A fitted model's guesses for real and hypothetical materials

At the ML-r2SCAN level, the (001) surface of Pd10WV17O48 (C2/m) shows a r²SCAN ΔE_ads(N) of 1.3 eV.
At the ML-BEEF-vdW, on RPBE's structures level, the (110) surface of TiIn4 (Im-3m) shows an O adsorption energy (BEEF-vdW) of -1.5 eV.
At the ML-RPBE level, a (001) slab of tetragonal BaIn₂₁Bi₇AuSe₉ (P-42m) shows a RPBE adsorption energy of S of 0.0 eV.
According to ML-RPBE, a (20-1) slab of monoclinic Tb₂ScSb₃ (C2/m) has a DFT-RPBE CO adsorption energy of -0.5 eV.
According to ML-RPBE, a (1-12) slab of triclinic Sr₁₈Ca₁₂Ga₆Si₄N₅ (P1) has a RPBE adsorption energy of N of -0.9 eV.
According to ML-r2SCAN, a (110) slab of cubic Cu₂SnAl (Fm-3m) has a r²SCAN ΔE_ads(Cl) of -1.3 eV.
At the ML model of the study of adsorption in HSE06+D4 (starting from r²SCAN's structures) level, the (010) surface of Ba2SrTi3O9 (Cmm2) shows a ΔE_ads(CO) at the HSE06-D4 level of -0.5 eV.
At the ML model of the study of adsorption in HSE06 (starting from r²SCAN's structures) level, a (010) slab of monoclinic Ba₄Ca₃O₁₀ (P2₁/c) shows an adsorption energy E_ads of H at the HSE06 level of -0.7 eV.
According to ML-RPBE, a (010) slab of monoclinic Sc₃Al₃Ag₁₀Pt₂ (C2/m) has a DFT-RPBE CO adsorption energy of -1.0 eV.
At the ML-RPBE level, a (10-13) slab of hexagonal ScCuSb (P-6m2) shows a RPBE adsorption energy of Cl of -2.4 eV.
According to ML-RPBE, a (1-10) slab of triclinic Ag₄BGeP₂ (P1) has a RPBE adsorption energy of N of 0.4 eV.
At the ML model of the study of adsorption in HSE06 (starting from r²SCAN's structures) level, a (012) slab of monoclinic TePd₃Ge₄ (P2₁/m) shows an adsorption energy E_ads of CO calculated with the HSE06 hybrid functional of -0.4 eV.
At the ML-BEEF-vdW, on RPBE's structures level, a (211) slab of tetragonal Ru₂Be (I4/mcm) shows an O adsorption energy (BEEF-vdW) of -0.9 eV.
At the ML-RPBE level, a (100) slab of monoclinic Sb₂P₄O₁₃ (P2₁/c) shows a RPBE adsorption energy of O of 2.8 eV.
At the ML-r2SCAN level, a (001) slab of orthorhombic Fe₁₃Ir₃ (Amm2) shows a r²SCAN ΔE_ads(O) of -0.9 eV.
According to an ML model of the study of adsorption in HSE06+D4 (starting from r²SCAN's structures), a (10-1) slab of monoclinic Nb₂ZrN₂ (C2/c) has a HSE06-D4 Ead of O of -2.5 eV.
According to an ML model of the study of adsorption in HSE06+D4 (starting from r²SCAN's structures), a (0001) slab of rhombohedral Pt₃Pb₂S₂ (R-3m) has a HSE06-D4 Ead of O of 1.8 eV.
At the ML model of the study of adsorption in HSE06 (starting from r²SCAN's structures) level, the (010) surface of InSiAs (Imm2) shows an adsorption energy E_ads of S at the HSE06 level of 0.1 eV.
According to ML-RPBE, a (011) slab of orthorhombic MoMnB₂ (Amm2) has a RPBE adsorption energy of O of -0.9 eV.
At the ML-RPBE level, the (103) surface of MnZn2Al3 (P4/mmm) shows a DFT-RPBE HCOO adsorption energy of -1.5 eV.
At the ML-RPBE level, a (100) slab of cubic MnNb₂Mo (F-43m) shows a DFT-RPBE OH adsorption energy of -1.5 eV.
At the ML-r2SCAN level, the (100) surface of PrTi2 (Fd-3m) shows a r²SCAN ΔE_ads(S) of -3.9 eV.
According to ML-RPBE, a (100) slab of tetragonal Ti₂VNi₅B₂ (P4/mbm) has a RPBE adsorption energy of S of -2.9 eV.
According to an ML model of the study of adsorption in HSE06 (starting from r²SCAN+rVV10's structures), a (10-11) slab of rhombohedral CaY₂P₄S₁₁ (R3) has an adsorption energy E_ads of O at the HSE06 level of 1.3 eV.
According to an ML model of the study of adsorption in HSE06 (starting from r²SCAN's structures), a (11-20) slab of rhombohedral Zn₃InAlN₄ (R3m) has an adsorption energy E_ads of N at the HSE06 level of 1.5 eV.
According to ML-BEEF-vdW, on RPBE's structures, a (01-15) slab of rhombohedral Hf₂TiN₂ (R-3m) has an O adsorption energy (BEEF-vdW) of -3.3 eV.
At the ML-RPBE level, a (011) slab of orthorhombic MoTc₄Si₃ (Cmcm) shows a RPBE adsorption energy of H of -0.6 eV.
According to an ML model of the study of adsorption in HSE06+D4 (starting from r²SCAN's structures), the (001) surface of AuAs3 (C2/m) has a ΔE_ads(OH) at the HSE06-D4 level of 0.6 eV.
According to ML-r2SCAN, a (100) slab of tetragonal YPd₅Te (P4/mmm) has a r²SCAN ΔE_ads(H) of -0.7 eV.
At the ML-RPBE level, a (101) slab of orthorhombic SrLaCu₁₀ (Pmmm) shows a RPBE adsorption energy of H of -0.4 eV.
At the ML model of the study of adsorption in HSE06+D4 (starting from r²SCAN's structures) level, a (111) slab of cubic Li₂AgSr (F-43m) shows a HSE06-D4 Ead of F of -3.0 eV.
At the ML-RPBE level, a (11-20) slab of hexagonal zirconium monosulfide (ZrS) (P-6m2) shows a RPBE adsorption energy of O of -2.3 eV.